crystal  theory  remark  work of separation (WoS) [J m-2]
I4/mcm CuAl2(110) grown on P2_1/c MoO2(010)  ML-r2SCAN+rVV10  this method failed a lab check  2.26
Fm-3m Cu(100) grown on P4_2/nmc ZrO2(001), fit 2  ML-r2SCAN+rVV10  this method failed a lab check  1.00
Fm-3m CaS(100) grown on R-3 ZnGeO3(0001)  ML-r2SCAN+rVV10  this method failed a lab check  0.98
Fm-3m Li3Sb(110) on F-43m ZnS(110)  ML-r2SCAN+rVV10  this method failed a lab check  0.65
Fm-3m Rh(110) grown on P2_1/m ZrSe3(001)  ML-r2SCAN+rVV10  this method failed a lab check  2.12
Pmn2_1 Te2SO7(010) grown on Im-3m W(100)  ML-r2SCAN+rVV10  this method failed a lab check  1.83
R-3m KPrO2(10-14) grown on R-3c Al6Ge5(11-20)  ML-r2SCAN+rVV10  this method failed a lab check  1.08
Pm-3n Nb3Au(100) grown on P-6m2 MoP(10-10), fit 3  ML-r2SCAN+rVV10  this method failed a lab check  4.15
P2_13 RhSi(100) grown on P2_1 Te2O5(001)  ML-r2SCAN+rVV10  this method failed a lab check  1.30
Pnma Ni3B(010) on F-43m BeSe(110)  ML-r2SCAN+rVV10  this method failed a lab check  1.99
I-42m Cu2CdSnS4(001) grown on I4/mmm Sr4P2O(001), fit 2  ML-r2SCAN+rVV10  this method failed a lab check  1.07
Pbcn Mo2C(010) grown on Fm-3m HfN(100)  ML-r2SCAN+rVV10  this method failed a lab check  3.96
P6_3/mmc InGaO3(0001) grown on Fm-3m Co2FeAl(100)  ML-r2SCAN+rVV10  this method failed a lab check  2.43
P4/mmm CoPt(101) grown on Pnma Fe3C(010)  ML-r2SCAN+rVV10  this method failed a lab check  4.41
Fm-3m CaO(100) grown on Fd-3m La2Hf2O7(110)  ML-r2SCAN+rVV10  this method failed a lab check  0.87
P6/mmm YGa2(10-11) grown on Fm-3m RbBr(110)  ML-r2SCAN+rVV10  this method failed a lab check  0.47